Estimated by a model fitted to DFT

Compound	Functional	Work of interfacial separation [J m-2]
cubic YPd3(111) grown on rock-salt InTe(111)	estimated r²SCAN+rVV10	2.06
P-1 HfZrO4(001) [baddeleyite (001)] on F-43m ZnS(100)	estimated r²SCAN+rVV10	1.55